None of the values below was calculated or measured; each is a machine-learned estimate of what the named method would yield. Some random noise has been added.

For an extra Co atom between lattice sites at the interface of PdGa on Si (001) (remark: an idealized interface), the energy of segregation (dopant at the optimal interface site minus dopant in the semiconductor) at the estimated r²SCAN level of theory is -1.7 eV.
With exchange and correlation described by estimated r²SCAN, the bulk-to-interface transfer energy (dopant energy at the best interface site minus that in the semiconductor) for the Si-on-Ge substitution at the interface of Ca2In on Ge (110) (remark: an idealized interface) is -0.2 eV.
The predicted segregation energy (energy change on moving the dopant from inside the semiconductor to its most stable interface site) for Be substituting for Si located at the Si (001)/Nb3Pt boundary (remark: an idealized interface), using estimated r²SCAN, is -2.4 eV.
The dopant segregation energy (best interface site relative to the semiconductor interior, negative if the interface is preferred) that estimated r²SCAN assigns to Na at an interstitial site at the Si (111) face beneath a layer of NbNi3 (remark: an idealized interface) is -1.74 eV.
Within the estimated r²SCAN approximation, the segregation energy (final minus initial energy as the dopant leaves the semiconductor interior for the best interface site) for the Li_i defect at the junction of Ta and Si (110) (remark: an idealized interface) takes the value -0.3 eV.
As for the Zr_i defect at the interface of SiGe (001) with an overlayer of VGe2 (CrSi2 type) (remark: an idealized interface), the solute segregation energy (energy with the dopant at its preferred interface site less that with it in the semiconductor) with estimated r²SCAN comes out at -3.32 eV.
